According to ML-r2SCAN, Sc3PtSi3 (C2/m) has a vibrational free energy (298 K) of 5 meV/atom.
According to ML-r2SCAN, Na3Sm3Sn3Se11 (R-3m) has a vibrational free energy (298 K) of -50 meV/atom.
According to ML-r2SCAN, Pd3Se (Cmcm) has a vibrational free energy (298 K) of -42 meV/atom.
At the ML-r2SCAN level, MgF2 (Pbcn) shows a vibrational free energy (298 K) of 37 meV/atom.
At the ML-r2SCAN level, CaTi2WO8 (C2/m) shows a vibrational free energy (298 K) of 45 meV/atom.
At the ML-r2SCAN level, YB3O6 (C2/c) shows a vibrational free energy (298 K) of 98 meV/atom.
At the ML-r2SCAN level, ScSnSb (P21/c) shows a vibrational free energy (298 K) of -44 meV/atom.
At the ML-r2SCAN+U level, Cr(BF4)F2 (P321) shows a vibrational free energy (298 K) of 53 meV/atom.
According to ML-r2SCAN, Ta3Ti3Zn6N2 (Pmc21) has a vibrational free energy (298 K) of 0 meV/atom.
According to ML-r2SCAN, TiHg2 (P-3m1) has a vibrational free energy (298 K) of -70 meV/atom.
At the ML-r2SCAN+rVV10 level, Ca2BiF (P21/c) shows a vibrational free energy (298 K) of -28 meV/atom.
At the ML-r2SCAN+U level, Ta2NbMoF12 (P-3) shows a vibrational free energy (298 K) of 12 meV/atom.